At the ML-r2SCAN meta-GGA level, a (0 0 1)-oriented surface of NaBi3S5 in C2/m, no. 12 (from the bulk band edges) shows an ionization potential (IP) of 5.10 eV. At the ML-r2SCAN with HSE06 band edges level, Ni3Sn4 on Si(110), with segregated Sc (remark: this method failed a lab check) shows a Schottky barrier height for electrons of 0.44 eV.